# Output of a DFT surrogate for known or invented materials (not simulated directly)

We ran ML-r²SCAN+rVV10 on Sb<sub>4</sub>Se<sub>5</sub>S (C2) and found that its mean electron mass is 0.31 m_e.

When InAuO<sub>3</sub> (C2/m) is calculated with ML-r2SCAN, the mean electron mass is 0.79 m_e.

When Ba<sub>3</sub>MnGa<sub>6</sub>Po<sub>13</sub> (I422) is calculated with ML-r²SCAN+rVV10, the mean electron mass is 0.212 m_e.

We ran ML-r2SCAN on Li<sub>2</sub>Sc<sub>2</sub>CO<sub>2</sub> (R-3m) and found that its mean electron mass is 0.48 m_e.

We ran ML-r2SCAN on CaYb2O4 (Pnma) and found that its mean electron mass is 24.7 m_e.

We ran ML-r²SCAN+U on Na<sub>2</sub>MnSi<sub>2</sub>O<sub>6</sub> (Pnnm) and found that its mean electron mass is 0.48 m_e.

We ran ML-r²SCAN+rVV10 on YCuSe<sub>2</sub> (P-42<sub>1</sub>m) and found that its mean electron mass is 0.43 m_e.

When Ba3In2N4 (C2) is calculated with ML-r2SCAN, the mean electron mass is 0.28 m_e.

We ran ML-r2SCAN on Ca<sub>3</sub>Ag<sub>2</sub>F<sub>8</sub> (P2/m) and found that its mean electron mass is 0.67 m_e.

We ran ML-r²SCAN+rVV10 on CuFe<sub>2</sub>GeC<sub>2</sub>O<sub>4</sub>F<sub>12</sub> (P-1) and found that its mean electron mass is 35 m_e.

We ran ML-r2SCAN on CaV2O4 (Pnma) and found that its mean electron mass is 7.9 m_e.

We ran ML-r²SCAN+U on MnSnO<sub>4</sub> (P2/c) and found that its mean electron mass is 1.56 m_e.

We ran ML-r²SCAN+rVV10 on CsRb<sub>4</sub>Li<sub>3</sub>Ga<sub>6</sub>Br<sub>26</sub> (P1) and found that its mean electron mass is 0.53 m_e.

When Ba(H<sub>2</sub>PS<sub>4</sub>)<sub>2</sub> (R-3c) is calculated with ML-r2SCAN, the mean electron mass is 1.87 m_e.

When C<sub>8</sub>H<sub>16</sub>Br<sub>4</sub>S<sub>4</sub>Sn (Cmcm) is calculated with ML-r²SCAN+rVV10, the mean electron mass is 0.92 m_e.

We ran ML-r2SCAN on DyGaCO5 (R3c) and found that its mean electron mass is 0.56 m_e.

We ran ML-HSE06 with spin-orbit coupling where it matters, over all directions on CaSrTi<sub>2</sub>O<sub>6</sub> (I4mm) (carriers: electrons) and found that its mean electron mass is 0.72 m_e.

We ran ML-r²SCAN+U on Y4Te3P2O12 (P-1) and found that its mean electron mass is 1.55 m_e.

We ran ML-r²SCAN+U on CoMg<sub>2</sub>F<sub>6</sub> (Pnnm) and found that its mean electron mass is 48 m_e.

When Sr<sub>2</sub>CaO<sub>3</sub> (C2/m) is calculated with ML-r2SCAN, the mean electron mass is 0.54 m_e.

When Eu(OCN)2 (C2/c) is calculated with ML-r2SCAN, the mean electron mass is 2.28 m_e.

When Cu<sub>2</sub>MgTiSeS<sub>3</sub> (P2<sub>1</sub>) is calculated with ML-r²SCAN, without spin-orbit coupling, over all directions, the mean electron mass is 1.83 m_e.

When Cd<sub>2</sub>SiGeAs<sub>4</sub> (I-4) is calculated with ML-HSE06+SOC, the mean electron mass is 0.069 m_e.

We ran ML-r²SCAN+U on TaVSi<sub>2</sub>O<sub>7</sub> (Cc) and found that its mean electron mass is 4.0 m_e.